Machine-learned estimates follow: all values approximate what the named method would give, and none is a calculation or measurement. Some random noise has been added.

With exchange and correlation described by ML-predicted r2SCAN, the dopant segregation energy (positive if the dopant prefers the semiconductor interior to every interface site) for substitutional Te on the Si site at the buried interface of Er5Si3 (Mn5Si3 type)-covered SiGe(001) (remark: an idealized interface) is -2.4 eV.
[ML-predicted r2SCAN] The dopant segregation energy for the W_i defect at the interface between NiGa (CsCl type) and SiGe(110) (remark: an idealized interface) is -2.5 eV.
This section concerns a substitutional Bi atom at the junction of IrGe (MnP type) and Ge(110) (remark: an idealized interface), whose dopant segregation energy in ML-predicted r2SCAN is -1.3 eV.
The entry for Be occupying one Si site at the interface between amorphous In0.8Nb0.2O1.7 and Si(001) (remark: an idealized interface; a learned potential made the glass) records the ML-predicted r2SCAN dopant segregation energy (best interface site relative to the semiconductor interior, negative if the interface is preferred) as about -1.8 eV.
For one Ga atom in place of a host Si atom at the interface between Ti2AlN (MAX phase) and Si(001) (remark: an idealized interface), ML-predicted r2SCAN gives the dopant segregation energy (best interface site relative to the semiconductor interior, negative if the interface is preferred) as -0.95 eV.
In ML-predicted r2SCAN, the interface segregation energy associated with an extra vanadium atom between lattice sites at the interface that Si(110) forms with HfW2 (relaxed from COD 1538989) (remark: an idealized interface) is -2.8 eV.
Our ML-predicted r2SCAN estimate of the interface segregation energy (referenced to the dopant inside the semiconductor, negative if the best interface site attracts it) for a single vanadium interstitial at the boundary between Si(111) and a film of LaRh3 (remark: an idealized interface) is -2.6 eV.
In ML-predicted r2SCAN, the energy of segregation (dopant at the optimal interface site minus dopant in the semiconductor) associated with an interface between Pd2Ge and Si(111) containing Sn on a host lattice site (remark: an idealized interface) is -0.3 eV.
Density functional theory with ML-predicted r2SCAN puts the dopant segregation energy (best interface site relative to the semiconductor interior, negative if the interface is preferred) for Ti at an interstitial site placed at the amorphous Sc0.8Y0.2O1.5-on-Si(001) interface (remark: an idealized interface; a learned potential made the glass) at about -0.2 eV.
Entry for In on the Si sublattice at the interface that Si(110) forms with Hf (remark: an idealized interface): ML-predicted r2SCAN segregation energy = about -1.56 eV.
The ML-predicted r2SCAN prediction for the segregation energy (minimum dopant energy over interface sites minus its energy within the semiconductor) of an extra Fe atom between lattice sites at the boundary between Si(001) and a film of amorphous ErLaO3 (remark: an idealized interface; a learned potential made the glass) is -1.2 eV.
The ML-predicted r2SCAN segregation energy (minimum dopant energy over interface sites minus its energy within the semiconductor) for amorphous ScTaO4 on SiGe(001) with the B interstitial at the interface (remark: an idealized interface; a learned potential made the glass) is -2.89 eV.
